Surrogate-model predictions

Calculations on substitutional Si on the O sublattice paired with Sr in place of one Hf atom in ferroelectric orthorhombic HfO2 with ML-HSE06 (remark: shallow levels aren't counted) yield a transition level above valence band (+2/0) of 3.2 eV.
With ML-predicted r2SCAN, we obtain for In_C + V_C complex in the +1 charge state in 3C-SiC a migration enthalpy of 6.42 eV.
Calculations on a sulfur atom occupying a nitrogen site next to silicon in place of one nitrogen atom in α-GaN with estimated HSE06 (remark: shallow levels aren't counted) yield a thermodynamic charge transition level (+1/0) from the valence band of 1.19 eV.